GaAs1−xSbx (x = 0.5)/Al0.3125Ga0.6875As0.9375Sb0.0625 heterojunction, coherently strained to (001)-oriented In0.25Ga0.75As / ML-HSE06+SOC (remark: this method failed a lab check) / band offset CBM(Al0.3125Ga0.6875As0.9375Sb0.0625) − CBM(GaAs0.5Sb0.5) 0.0 eV